Predictions of a model fitted to DFT for known or invented materials.

Calculations on the OsO2 (110) (rutile structure)–Bi (0001) interface with ML-r²SCAN+rVV10 (remark: this method failed a lab check) yield a work of separation W_sep of 1.20 J m-2.